crystal  space group  system  theory  remark  result
ZnTiO₃  #161  substitutional Cr impurity at the Ti site  an ML model of the study of a defect (r²SCAN, against HSE06's band edges, with one trapped carrier's self-interaction removed)  further charges may be stable  defect formation energy (DFE) with EF at the center of the band gap, under defect-favoring growth conditions 0.3 eV
CdSnP₂  #122  substitutional Li impurity at the Cd site  an ML model of the study of a defect (r²SCAN, against HSE06's band edges)  further charges may be stable  defect formation energy (DFE) with EF at the center of the band gap, under defect-favoring growth conditions 0.6 eV
Cd₄BeSe₅  #82  substitutional Ni impurity at the Be site, in the growth that favours it most  ML-r²SCAN+rVV10 with HSE06 band edges  further charges may be stable  formation energy ΔEf with the Fermi level at the center of the bandgap 0.5 eV
Ag2MgSiTe4  I-42m  Pd on Si's site  an ML model of the study of a defect (r²SCAN+rVV10, against HSE06's band edges)  further charges may be stable  defect formation energy (DFE) with EF at the center of the band gap, under defect-favoring growth conditions 1.9 eV
Ca₂Al₂O₅  #69  substitutional N impurity at the O site, in the growth that favours it most  ML-r²SCAN with HSE06 band edges  further charges may be stable  formation energy ΔEf with the Fermi level at the center of the bandgap 1.6 eV
GaSe2  P1  N on Se's site, in the growth that favours it most  ML-r²SCAN+rVV10 with HSE06 band edges  further charges may be stable  formation energy ΔEf with the Fermi level at the center of the bandgap 2.5 eV
SrGe₇As₁₀  #7  vacancy on the Sr sublattice, in the growth that favours it most  ML-r²SCAN with HSE06 band edges  further charges may be stable  formation energy ΔEf with the Fermi level at the center of the bandgap 1.1 eV
AsSe₂  #5  substitutional Os impurity at the Se site, in the growth that favours it most  ML-r²SCAN+rVV10 with HSE06 band edges  further charges may be stable  formation energy ΔEf with the Fermi level at the center of the bandgap 3.6 eV
ordered Cd₀.₇₅Zn₀.₂₅S  #215  substitutional Sn impurity at the Cd site, in the growth that favours it most  ML-r²SCAN with HSE06 band edges  further charges may be stable  formation energy ΔEf with the Fermi level at the center of the bandgap 0.3 eV
CoAs₃  #204  substitutional Se impurity at the As site, in the growth that favours it most  ML-r²SCAN with HSE06 band edges  further charges may be stable  formation energy ΔEf with the Fermi level at the center of the bandgap 0.8 eV
SrAmHf₂TeO₁₀  #2  substitutional Ba impurity at the Sr site, in the growth that favours it most  ML-r²SCAN with HSE06 band edges  further charges may be stable  formation energy ΔEf with the Fermi level at the center of the bandgap 0.1 eV
Bi₄Lu₂S₉  #165  vacancy on the Bi sublattice, in the growth that favours it most  ML-r²SCAN+rVV10 with HSE06 band edges  further charges may be stable  formation energy ΔEf with the Fermi level at the center of the bandgap 0.3 eV
C12H19Cl3O2  P21  N on C's site, in the growth that favours it most  ML-r²SCAN with HSE06 band edges  further charges may be stable  formation energy ΔEf with the Fermi level at the center of the bandgap 1.9 eV
CaSr₃Ti₄O₁₂  #107  Cu at an interstitial site  an ML model of the study of a defect (r²SCAN, against HSE06's band edges)  further charges may be stable  defect formation energy (DFE) with EF at the center of the band gap, under defect-favoring growth conditions 2.2 eV
YAl₃N₄  #8  interstitial Al  an ML model of the study of a defect (r²SCAN, against HSE06's band edges)  further charges may be stable  defect formation energy (DFE) with EF at the center of the band gap, under defect-favoring growth conditions 1.3 eV
Rh2O3(II)-type Al₂O₃  -  substitutional Cr impurity at the Al site, in the growth that favours it most  ML-r²SCAN with HSE06 band edges  further charges may be stable  formation energy ΔEf with the Fermi level at the center of the bandgap 0.7 eV
SrTe3O8  P42/m  F on O's site, in the growth that favours it most  ML-r²SCAN with HSE06 band edges  further charges may be stable  formation energy ΔEf with the Fermi level at the center of the bandgap 0.5 eV
PbTe  #225  substitutional Tl impurity at the Pb site, in the growth that favours it most  ML-r²SCAN+rVV10 with HSE06 band edges  further charges may be stable  formation energy ΔEf with the Fermi level at the center of the bandgap -0.1 eV
Li3NbO4  I-43m  F on O's site, in the growth that favours it most  ML-r²SCAN with HSE06 band edges  further charges may be stable  formation energy ΔEf with the Fermi level at the center of the bandgap -0.4 eV
RbTmO2  R-3m  Ba on Rb's site, in the growth that favours it most  ML-r²SCAN with HSE06 band edges  further charges may be stable  formation energy ΔEf with the Fermi level at the center of the bandgap -0.1 eV
SrMgUO5  C2/c  Al on Mg's site, in the growth that favours it most  ML-r²SCAN with HSE06 band edges  further charges may be stable  formation energy ΔEf with the Fermi level at the center of the bandgap -0.6 eV
Y₂O₂Se  #164  Se antisite on the O site, in the growth that favours it most  ML-r²SCAN with HSE06 band edges  further charges may be stable  formation energy ΔEf with the Fermi level at the center of the bandgap 2.4 eV
ZnIn₂GeN₄  #121  substitutional Al impurity at the Zn site  an ML model of the study of a defect (r²SCAN, against HSE06's band edges, with one trapped carrier's self-interaction removed)  further charges may be stable  defect formation energy (DFE) with EF at the center of the band gap, under defect-favoring growth conditions -0.8 eV
ordered GaSe₀.₅S₀.₅  #62  H at an interstitial site, in the growth that favours it most  ML-r²SCAN with HSE06 band edges  further charges may be stable  formation energy ΔEf with the Fermi level at the center of the bandgap 1.6 eV
SrAl₂S₄  #14  interstitial Al, in the growth that favours it most  ML-r²SCAN with HSE06 band edges  further charges may be stable  formation energy ΔEf with the Fermi level at the center of the bandgap 2.0 eV
Cd₃Te₂S  #156  substitutional O impurity at the S site, in the growth that favours it most  ML-r²SCAN+rVV10 with HSE06 band edges  further charges may be stable  formation energy ΔEf with the Fermi level at the center of the bandgap 1.1 eV
Be₂Ge₅N₈  #11  substitutional Co impurity at the Ge site  an ML model of the study of a defect (r²SCAN, against HSE06's band edges)  further charges may be stable  defect formation energy (DFE) with EF at the center of the band gap, under defect-favoring growth conditions 2.7 eV
Li₂SnAlO₄  #164  substitutional Si impurity at the Al site, in the growth that favours it most  ML-r²SCAN with HSE06 band edges  further charges may be stable  formation energy ΔEf with the Fermi level at the center of the bandgap 1.4 eV
Ba₃Al₂P₄  #15  H at an interstitial site  an ML model of the study of a defect (r²SCAN+rVV10, against HSE06's band edges)  further charges may be stable  defect formation energy (DFE) with EF at the center of the band gap, under defect-favoring growth conditions 1.0 eV
DyPS4  I41/acd  N on S's site, in the growth that favours it most  ML-r²SCAN with HSE06 band edges  further charges may be stable  formation energy ΔEf with the Fermi level at the center of the bandgap 1.4 eV
Mg5VO6  P4/mmm  Rh on V's site  an ML model of the study of a defect (r²SCAN+rVV10, against HSE06's band edges)  further charges may be stable  defect formation energy (DFE) with EF at the center of the band gap, under defect-favoring growth conditions 2.3 eV